* Zn on 4H-SiC(000-1): ML-r2SCAN with HSE06 band edges (remark: this method failed a lab check) n-type SBH 2.69 eV
* Li2TiGeO5 in No. 6: ML-DFT-r2SCAN estimated E_g 3.32 eV
* IrLa gate electrode on a-Al2O3, interfacial oxygen 4.5 nm⁻²: ML-DFT-r2SCAN (remark: a learned potential made the glass; this method failed a lab check) effective work function (EWF) 3.44 eV
* HfTh3O8 in No. 1, H interstitial defect: an ML model of the study of a defect (r2SCAN, against HSE06's band edges) (remark: further charges may be stable) formation energy of the defect with the Fermi level at mid-gap, under growth conditions that favour it 1.10 eV
* P6/mmm NbB2(0001) on Pnma Sb2S3(100): ML-r2SCAN+rVV10 with HSE06 band edges (remark: this method failed a lab check) n-type SBH 0.95 eV
* GaGe2Pt6Au3 in Fmmm: ML-DFT-r2SCAN unscreened plasma frequency 4.12 eV
* Pb4MnO6 in No. 167, manganese–lead anti-site defect pair, charge: 0: ML-DFT-r2SCAN energy cost of swapping two nearby atoms 2.13 eV
* Zn2In2TeAs2Se in P1: ML-r2SCAN+rVV10 estimated E_g 0.82 eV
* (11-20) Ag2AlO2 surface in No. 166: ML-DFT-r2SCAN electron work function 4.91 eV
* Hf3Ti3SiC5 in R-3: ML-DFT-r2SCAN bulk modulus 208 GPa
* V3Si/6H-SiC (0001) interface: ML-DFT-r2SCAN interfacial energy per unit area (γ_int) 2.06 J m-2
* Li2O (111)–Cu (001) interface: ML-r2SCAN+rVV10 with HSE06 band edges n-type SBH 4.61 eV
* TiZn2 on 3C-SiC(110): ML-DFT-r2SCAN interfacial energy per unit area (γ_int) 1.82 J m-2
* (010) Y3In5S12 surface in No. 11, from the bulk band edges: ML-DFT-HSE06 IP 6.87 eV
* CsKSiSe3 in No. 12: ML-r2SCAN+rVV10 m_h* 2.46 m0
* TiCuAgS3 in P21/m: ML-r2SCAN+rVV10 average electron effective mass 1.28 m0
* TiSb2O5 in Pc: ML-r2SCAN+rVV10 E_form -2.14 eV per atom
* quartz-type AlAsO4 (0001)/cubic InP (111)B: ML-r2SCAN+rVV10 (remark: this method failed a lab check) interface separation energy 1.33 J m-2
* Ir8PdZnB6 in Pmmm, neutral Zn vacancy, Zn-rich: ML-DFT-r2SCAN E_f 1.51 eV
* Sb2Fe2O5 in No. 15, neutral vacant Sb site, Sb-rich limit: ML-r2SCAN+U E_f 1.68 eV
* SrMgAs3O2N5 in P21/c, Sr vacancy, in the growth that favours it most: ML-r2SCAN with HSE06 band edges (remark: further charges may be stable) midgap formation energy 3.67 eV
* orthorhombic GeSe (100)/rhombohedral NiTiO3 (0001): ML-r2SCAN+rVV10 (remark: this method failed a lab check) interface separation energy 0.69 J m-2
* amorphous SiO2/HfO2 with an oxide layer of 75% Dy and 25% Ce: ML-DFT-r2SCAN (remark: a learned potential made the glass; this method failed a lab check; the HfO2 is largely crystalline) threshold-voltage change (ΔV_TH) -0.437 V
* CdSe/InAs0.25P0.75 on InAs(001): ML-HSE06 + spin-orbit coupling (remark: this method failed a lab check) valence band offset ΔE_v (positive if lower in the second layer) -0.57 eV